Surrogate-model predictions for possibly hypothetical materials (not simulated directly).

formula; theory; remark; W_sep [J/m²]
two-layer InSiTe3; ML-r2SCAN+rVV10; this method failed a lab check; 0.260
two-layer OTe4Br; ML-r2SCAN+rVV10; this method failed a lab check; 0.336
two-layer TaOsSe4; ML-r2SCAN+rVV10; this method failed a lab check; 0.356
bilayer ZrGeTe4; ML-r2SCAN+rVV10; this method failed a lab check; 0.347
two-layer Ti5P2Te4; ML-r2SCAN+rVV10; this method failed a lab check; 0.379
two-layer SbPt3; ML-r2SCAN+rVV10; this method failed a lab check; 0.555
two-layer CrLi2Se4; ML-r2SCAN+rVV10; this method failed a lab check; 0.308
two-layer Ta2MoS6; ML-r2SCAN+rVV10; this method failed a lab check; 0.368
two-layer CrCo; ML-r2SCAN+rVV10; this method failed a lab check; 0.403
two-layer Mg2VSe2; ML-r2SCAN+rVV10; this method failed a lab check; 0.349
two-layer Bi3SiTe6; ML-r2SCAN+rVV10; this method failed a lab check; 0.298
two-layer MnSe2; ML-r2SCAN+rVV10; this method failed a lab check; 0.316
bilayer CrCuTe2Se6; ML-r2SCAN+rVV10; this method failed a lab check; 0.360
two-layer ZrCl2; ML-r2SCAN+rVV10; this method failed a lab check; 0.251
two-layer CGeTe; ML-r2SCAN+rVV10; this method failed a lab check; 0.333
two-layer CaPS3; ML-r2SCAN+rVV10; this method failed a lab check; 0.203
bilayer CaY2N2H10; ML-r2SCAN+rVV10; this method failed a lab check; 0.411
bilayer CdBr(OH); ML-r2SCAN+rVV10; this method failed a lab check; 0.279
bilayer HgCdSBr; ML-r2SCAN+rVV10; this method failed a lab check; 0.346
two-layer TaTe2; ML-r2SCAN+rVV10; this method failed a lab check; 0.413
two-layer Na2MgTe2O6(H2O)2; ML-r2SCAN+rVV10; this method failed a lab check; 0.396
two-layer CrSiI3; ML-r2SCAN+rVV10; this method failed a lab check; 0.215
two-layer NiC2N2O2; ML-r2SCAN+rVV10; this method failed a lab check; 0.335
two-layer NbIS; ML-r2SCAN+rVV10; this method failed a lab check; 0.289
two-layer RuPtTe4; ML-r2SCAN+rVV10; this method failed a lab check; 0.583
two-layer Na2Pd(SeH)6; ML-r2SCAN+rVV10; this method failed a lab check; 0.301
two-layer CaCl2O4; ML-r2SCAN+rVV10; this method failed a lab check; 0.309
two-layer CuSeBr; ML-r2SCAN+rVV10; this method failed a lab check; 0.303
bilayer HfTe3; ML-r2SCAN+rVV10; this method failed a lab check; 0.381
bilayer ThTe3; ML-r2SCAN+rVV10; this method failed a lab check; 0.294
two-layer VPt2Te3; ML-r2SCAN+rVV10; this method failed a lab check; 0.441
two-layer ThNBr; ML-r2SCAN+rVV10; this method failed a lab check; 0.368